Estimated by a model fitted to DFT

| formula | space group | case | theory | remark | ε(+2/0) referenced to the valence band edge [eV] |
|---|---|---|---|---|---|
| diamond-cubic Ge | Fd-3m | Sb on Ge's site next to interstitial Na | surrogate HSE06 | shallow levels aren't counted | 0.62 |